Surrogate-model predictions

Crystal & Method & Remark & Work of separation [J/m²] \\
\hline
orthorhombic GeSe(001)/orthorhombic ZnSb(100) stack & ML-estimated r²SCAN+rVV10 & - & 0.3 \\
Fd-3m LaRh2(110) on F-43m BN(110) & ML-estimated r²SCAN+rVV10 & this method failed a lab check: work of separation & 1.8 \\
I-4 Zr3Te(110) on Pnma CsPbBr3(010) & ML-estimated r²SCAN+rVV10 & this method failed a lab check: work of separation & 2 \\
I4/mmm HfH2(101) on Fm-3m Cu(110) & ML-estimated r²SCAN+rVV10 & - & 2.6 \\
P63/mmc Er(10-11) on I4/m Nb4N5(100) & ML-estimated r²SCAN+rVV10 & - & 3.8 \\
orthorhombic ZrSi(001)/hexagonal La(0001) stack & ML-estimated r²SCAN+rVV10 & - & 2.5 \\
body-centered cubic Nb(110)/hexagonal Dy(10$\bar{1}$1) stack & ML-estimated r²SCAN+rVV10 & - & 3 \\
hexagonal TaSi$_2$(10$\bar{1}$0)/hexagonal Nd(0001) stack & ML-estimated r²SCAN+rVV10 & - & 3.1 \\
orthorhombic Cu$_3$Sn(001)/tetragonal ZnCN$_2$(110) stack & ML-estimated r²SCAN+rVV10 & this method failed a lab check: work of separation & 0.6 \\
tetragonal Nb$_3$Si(100)/body-centered cubic Nb(100) stack & ML-estimated r²SCAN+rVV10 & - & 4.1 \\
cubic LaN(100)/orthorhombic As$_2$O$_5$(100) stack & ML-estimated r²SCAN+rVV10 & - & 2.6 \\
rhombohedral Ca$_2$Pt$_3$O$_8$(0001)/trigonal CaMg$_2$N$_2$(0001) stack & ML-estimated r²SCAN+rVV10 & - & 1.4 \\
Fm-3m ThGe(100) on Fm-3m Al(100) & ML-estimated r²SCAN+rVV10 & - & 1.7 \\
Pnma TlF3(010) on P42/mmc PtS(110) & ML-estimated r²SCAN+rVV10 & - & 1.3 \\
cubic PtAl(111)/hexagonal WSe$_2$(0001) stack & ML-estimated r²SCAN+rVV10 & this method failed a lab check: work of separation & 0.9 \\
hexagonal YGa$_2$(0001)/cubic Yb(100) stack & ML-estimated r²SCAN+rVV10 & - & 2.2 \\
R-3m Th3N4(0001) on Pn-3m SiC2N4(110) & ML-estimated r²SCAN+rVV10 & - & 0.6 \\
rhombohedral Bi(01$\bar{1}$2)/trigonal La$_2$O$_2$S(0001) stack & ML-estimated r²SCAN+rVV10 & this method failed a lab check: work of separation & 0.4 \\
fcc Cu(110)/monoclinic Ta$_6$S(001) stack & ML-estimated r²SCAN+rVV10 & - & 4.3 \\
NaCl-type LiI(110)/1:2 ordered perovskite Ba$_3$MgNb$_2$O$_9$(11$\bar{2}$0) stack & ML-estimated r²SCAN+rVV10 & - & 1 \\
cubic Si(110)/orthorhombic AgCuS(010) stack & ML-estimated r²SCAN+rVV10 & - & 1.9 \\
tetragonal Sn(100)/hexagonal Zr(0001) stack & ML-estimated r²SCAN+rVV10 & - & 3.2 \\
rhombohedral SrCN$_2$(11$\bar{2}$0)/tetragonal BaO$_2$(001) stack & ML-estimated r²SCAN+rVV10 & - & 0.6 \\
trigonal PtS$_2$(0001)/hexagonal GaN(0001)A stack & ML-estimated r²SCAN+rVV10 & - & 1.6 \\
hexagonal ZnS(10$\bar{1}$0)/orthorhombic K$_2$Se$_3$(110) stack & ML-estimated r²SCAN+rVV10 & - & 0.4 \\
rhombohedral Bi$_2$Te$_2$Se(0001)/hexagonal InGaO$_3$(0001) stack & ML-estimated r²SCAN+rVV10 & - & 0.2 \\
orthorhombic V$_2$MoO$_8$(010)/cubic C(110) stack & ML-estimated r²SCAN+rVV10 & - & 1.7 \\
cubic MgPd(110)/tetragonal Cu$_2$HgGeS$_4$(110) stack & ML-estimated r²SCAN+rVV10 & this method failed a lab check: work of separation & 1.6 \\
hexagonal Ti$_2$InN(0001)/orthorhombic Sr$_2$PdO$_3$(001) stack & ML-estimated r²SCAN+rVV10 & this method failed a lab check: work of separation & 3.4 \\
Ir(001) on a X1 oxyorthosilicate-type La$_2$SiO$_5$($\bar{1}$01) substrate & ML-estimated r²SCAN+rVV10 & this method failed a lab check: a work of adhesion's change between two substrates & 1.3 \\
hexagonal Nb$_5$N$_6$(0001)/cubic BaF$_2$(111) stack & ML-estimated r²SCAN+rVV10 & this method failed a lab check: work of separation & 1 \\
tetragonal CdGeAs$_2$(100)/chalcopyrite MgGeP$_2$(001) stack & ML-estimated r²SCAN+rVV10 & - & 1.6 \\